Surrogate-model predictions for materials that may not exist (not simulated directly).

At the ML-r²SCAN level, C<sub>7</sub>H<sub>6</sub>N<sub>2</sub> (P2<sub>1</sub>, monoclinic) shows a static dielectric constant ε<sub>0</sub> of 3.8.